Approximate values from a learned model (not first-principles results)

compound; symmetry; case; functional; remark; result
Be₂Ge₂As₃P; C2; B_Ge; ML-r2SCAN with HSE06 band edges; further charges may be stable; acceptor level (1-/0) above E_v 0.01 eV
UMg₂Li₂S₆; C2/m; -; ML-G0W0 with spin-orbit coupling; -; estimated E_gap 2.62 eV
ReSnBa₂O₆; Fm3̄m; -; ML-r2SCAN+U; -; enthalpy of formation -2.45 eV/atom
monolayer α-In2Se3 (octahedral In down) on Ta2Se; -; -; ML-r2SCAN+rVV10 with HSE06 band edges; this method failed a lab check; n-type Schottky barrier height -0.44 eV
C₆H₃Cl₂ORb; P2₁/c; V_O; ML-r2SCAN+rVV10 with HSE06 band edges; further charges may be stable; donor level (0/1+) above E_v 0.54 eV
amorphous Bi₂O₃-TiO₂-Nb₂O₅ (molar ratio 30.5:47.3:22.1); -; -; ML-r2SCAN with HSE06's shift; "a learned potential made the glass; this method failed a lab check"; estimated optical band gap (Tauc) 3.75 eV
Fe(110)–Sb₂Te₃ monolayer interface; -; -; ML-r2SCAN+rVV10 with HSE06 band edges; this method failed a lab check; n-type Schottky barrier height -0.25 eV
Ti₇GeC₈; Fm3̄m; migration of the C vacancy, path: the easiest; ML-r2SCAN on a learned potential's paths; -; migration energy 3.38 eV
W₂CoSc; Cmcm; W–Co antisite pair, charge: 0; ML-r2SCAN meta-GGA; -; site-exchange energy for two neighboring atoms 1.11 eV
C14H14BrClO3; P-1; -; ML-r2SCAN+rVV10; -; effective hole mass 10.1 m0
β-W(100) on MgF₂(100); -; -; ML-r2SCAN+rVV10; this method failed a lab check; ideal work of separation (W_sep) 0.94 J m-2
Ag2InAlTe4; I-4; V on In's site; ML-HSE06 hybrid DFT; further charges may be stable; acceptor level (1-/0) above E_v 0.99 eV
VB₂(101̄2)/BeSe(110) Schottky contact; -; -; ML-r2SCAN+rVV10 with HSE06 band edges; this method failed a lab check; n-type Schottky barrier height 1.51 eV
Ca–c-BN(001) interface; -; -; ML-r2SCAN meta-GGA; -; areal energy density of the interface 2.36 J m-2
Ti2N on InP(110); -; -; ML-r2SCAN meta-GGA; -; areal energy density of the interface 0.69 J m-2
C₉H₁₀ClNO₃S; P1̄; -; ML-HSE06 hybrid DFT; -; clamped-ion dielectric permittivity ε(∞) 2.74
In₀.₂₅Al₀.₂₅Ga₀.₅As/GaP₀.₆₈₇₅As₀.₃₁₂₅ heterojunction (substrate: GaAs(110)); -; -; ML-HSE06 + spin-orbit coupling; this method failed a lab check; valence band offset ΔE_v (positive if lower in GaAs₀.₃₁₂₅P₀.₆₈₇₅) 0.21 eV
Li₂CaSiSe₄; I222; V_Li; ML-DD-RSH-CAM; further charges may be stable; acceptor level (1-/0) above E_v 0.29 eV
Rb5BeZn2AgP4; P-1; -; ML-HSE06 hybrid DFT; -; estimated E_gap 1.86 eV
C₁₀H₁₀Br₆CuN₂; P1̄; -; ML-r2SCAN meta-GGA; -; effective hole mass 9.5 m0
Sn₂AgIBr₄; C2/m; -; ML-r2SCAN+rVV10; -; enthalpy of formation -0.65 eV/atom
MgTe₆O₁₃ (101̄1) surface; R3̄; -; ML-r2SCAN meta-GGA; -; ionization potential (IP) 6.24 eV
Nb3AlC; Pm-3m; Al and C on each other's sites, charge: 0; ML-r2SCAN meta-GGA; -; site-exchange energy for two neighboring atoms 4.16 eV
strontium dioxide (SrO₂); C2/c; -; ML-r2SCAN meta-GGA; -; m_e* 1.00 m0